Properties predicted by machine learning for materials that may not exist (not simulated directly).

RhPt15Pd3Ti4Hf9 (P4/mbm, tetragonal) | ML-r²SCAN | modulus of rigidity (G) 79 GPa
Ge8SeS8O7 (Imm2) | ML-r²SCAN | predicted band-gap energy 2.69 eV
ZnCd2S3 (Imm2, orthorhombic), Li atom occupying a Cd lattice site (Li_Cd) | an ML model of the study of a defect (r²SCAN, against HSE06's band edges) (remark: further charges may be stable) | defect formation energy (DFE) with E_F at the center of the band gap, under defect-favoring growth conditions 0.21 eV
Ga3VZr4 (I4/mcm, tetragonal), Ga and Zr on each other's sites, charge: 0 | ML-r²SCAN | close anti-site pair energy 2.03 eV